Estimates for ideal, clean interfaces

{"compound": "L12 CuAu3(111) deposited on trigonal BaZnO2(0001)", "method": "ML-r2SCAN+rVV10", "remark": "this method failed a lab check: work of separation", "interface separation energy [J/m2]": 0.9}
{"compound": "Pm-3m YMg(100) on Pmmn Ag3Sn(001)", "method": "ML-r2SCAN+rVV10", "interface separation energy [J/m2]": 2.4}
{"compound": "hexagonal TaS2(0001) deposited on rhombohedral ZnGeO3(0001)", "method": "ML-r2SCAN+rVV10", "remark": "this method failed a lab check: work of separation", "interface separation energy [J/m2]": 0.5}
{"compound": "Al(001) bonded to VSi-terminated A15-type V3Si(001)", "method": "ML-r2SCAN+rVV10", "remark": "this method has passed no lab check, and failed one on pairs that react", "work of interfacial separation per unit area [J/m2]": 3.2}
{"compound": "P63/mmc Ti3Al(0001) on Cmcm BaCu4S3(010)", "method": "ML-r2SCAN+rVV10", "remark": "this method failed a lab check: work of separation", "interface separation energy [J/m2]": 2.2}
{"compound": "Pt(001) bonded to Sc-terminated aluminium diboride-type ScB2(11−21)", "method": "ML-r2SCAN+rVV10", "remark": "this method has passed no lab check, and failed one on pairs that react", "work of interfacial separation per unit area [J/m2]": 4.5}
{"compound": "hexagonal YB2(11-20) deposited on monoclinic Al2O3(100)", "method": "ML-r2SCAN+rVV10", "remark": "this method failed a lab check: work of separation", "interface separation energy [J/m2]": 1.1}
{"compound": "fcc Cu(111) deposited on hexagonal Pt2B(10-10)", "method": "ML-r2SCAN+rVV10", "interface separation energy [J/m2]": 3.3}
{"compound": "P6/mmm LaZn5(11-21) on Im-3m Ta(110)", "method": "ML-r2SCAN+rVV10", "interface separation energy [J/m2]": 3.1}
{"compound": "monoclinic Pd5B2(100) deposited on antifluorite Na2Te(110)", "method": "ML-r2SCAN+rVV10", "remark": "this method failed a lab check: work of separation", "interface separation energy [J/m2]": 1.3}
{"compound": "Mg(0001) on Sc2Si2O7(110) (thortveitite structure)", "method": "ML-r2SCAN+rVV10", "remark": "this method failed a lab check: a work of adhesion's change between two substrates", "work of interfacial separation per unit area [J/m2]": 0.6}
{"compound": "tetragonal Pd4Se(100) deposited on orthorhombic CoB(110)", "method": "ML-r2SCAN+rVV10", "interface separation energy [J/m2]": 4}
{"compound": "cubic YPd3(100) deposited on rhombohedral LaCuO3(01-12)", "method": "ML-r2SCAN+rVV10", "interface separation energy [J/m2]": 4.8}
{"compound": "D0a TaNi3(010) deposited on AuCu3-type TmIn3(110)", "method": "ML-r2SCAN+rVV10", "interface separation energy [J/m2]": 3.6}
{"compound": "fluorite CaF2(111) deposited on cubic Xe(111)", "method": "ML-r2SCAN+rVV10", "interface separation energy [J/m2]": 0.1}
{"compound": "Cmce CoGe2(110) on Fm-3m NaBr(110)", "method": "ML-r2SCAN+rVV10", "remark": "this method failed a lab check: work of separation", "interface separation energy [J/m2]": 0.7}
{"compound": "cubic MgAg(100) deposited on tetragonal LaOCl(001)", "method": "ML-r2SCAN+rVV10", "remark": "this method failed a lab check: work of separation", "interface separation energy [J/m2]": 0.3}
{"compound": "orthorhombic CrB(111) deposited on cubic ZrRu(100)", "method": "ML-r2SCAN+rVV10", "interface separation energy [J/m2]": 4.5}
{"compound": "trigonal SiO2(10-10) deposited on trigonal SrMg2Sb2(0001)", "method": "ML-r2SCAN+rVV10", "interface separation energy [J/m2]": 1.9}
{"compound": "monoclinic Co2Al9(001) deposited on cubic RbCaF3(110)", "method": "ML-r2SCAN+rVV10", "remark": "this method failed a lab check: work of separation", "interface separation energy [J/m2]": 0.9}
{"compound": "monoclinic ZrTe3(001) deposited on hexagonal FeSn(10-10)", "method": "ML-r2SCAN+rVV10", "interface separation energy [J/m2]": 0.6}
{"compound": "Cmcm TiSi2(001) on I-42d MgSiAs2(110)", "method": "ML-r2SCAN+rVV10", "remark": "this method failed a lab check: work of separation", "interface separation energy [J/m2]": 1.3}
{"compound": "P4/nmm PaAs2(001) on R-3m LaCuO2(01-12)", "method": "ML-r2SCAN+rVV10", "remark": "this method failed a lab check: work of separation", "interface separation energy [J/m2]": 1.5}
{"compound": "WC-type MoP(10-11) deposited on tetragonal Ta2Ni(110)", "method": "ML-r2SCAN+rVV10", "interface separation energy [J/m2]": 5}